Estimates, from a fitted model

For each compound: ML-estimated fundamental band gap [electronvolts]; ML-estimated ΔH_f [eV/atom]; ML-estimated optical dielectric constant; ML-estimated thermal conductivity [W/(m K)]
ZnAgPSe4 = 2.1 -0.36 7.3 0.87
Tl2S4SiZn = 2.7 -0.73 6.2 0.62
Bi0.58Sb1.42Te3 = 0.16 -0.13 44.1 1.18
Cs0.02K1.98SO4 = 7.6 -2.13 2.27 1.35
Se0.9O0.1 (P3_121) = 1.9 -0.07 8.1 1.06
Ta1.5Sm8.5S19 = 1.8 -2.01 7.9 0.95
Cs2GdCu3Te4 = 1.4 -0.91 7.3 0.77
TeMo3Se7F6 = 1.5 -1.21 6.1 1.20
K0.2P0.8 = 1.9 -0.30 6.0 2.54
K4NiO6Te = 2.9 -1.67 2.97 1.59
SnRb3(TeCl3)2 = 2.2 -1.45 3.46 0.440
FeSb2S = 0.33 -0.30 19.7 4.23
Yb0.9Ti0.1S1.97 (Pa-3) = 1.8 -1.84 7.3 1.49
NaBi3PbS6 = 0.9 -0.49 12.4 0.66
BCu6ClO7 = 1.8 -1.09 5.1 2.82
BN0.96S0.04 = 5.5 -1.33 3.85 118